Crystal & Space group & System & Method & Remark & Result \\
\hline
Rb3Fe(PO4)2 & C2/c & - & ML-r2SCAN+U and HSE06 & - & ion-clamped dielectric constant 2.74 \\
melt-quenched amorphous (TiO2)0.765(K2O)0.235 & - & - & ML-r2SCAN+rVV10 & a learned potential made the glass & E_form -3.07 eV/atom \\
RbAlSiTe4 & I222 & - & ML-r2SCAN & - & static dielectric constant 8.3 \\
Sc3SnSe2 & Immm & (101) surface & ML-BEEF-vdW, on RPBE's structures & - & E_ads(H) from BEEF-vdW 0.00 eV \\
Ag (111)–Al2SiO5 (101) (andalusite type) interface & - & - & ML-r2SCAN+rVV10 with HSE06 band edges & - & n-SBH 2.77 eV \\
WCu & Fd-3m & one copper and one tungsten atom with their lattice sites swapped, charge: 0 & ML-r2SCAN & - & swap energy ΔE_swap for two nearby atoms 1.47 eV \\
In (101)–GeO2 (110) (rutile structure) interface & - & - & ML-r2SCAN+rVV10 with HSE06 band edges & - & n-SBH 0.42 eV \\
RbAcTe2 & P21/m & - & ML-r2SCAN+rVV10 & - & hole mass 1.08 mₑ \\
SrAl12Si4O27 & P-3 & - & ML-r2SCAN & - & G 138 GPa \\
Sc5Si3 deposited on Si (001), with segregated Hf & - & - & ML-r2SCAN & - & specific interface energy γ_i 0.60 J m⁻² \\
Mg3ZrCd4 & P4/mmm & - & ML-r2SCAN & - & bare plasma frequency ω_pl 4.79 eV \\
Er deposited on InAlAs2 (001) & - & - & ML-r2SCAN & - & specific interface energy γ_i -2.90 J m⁻² \\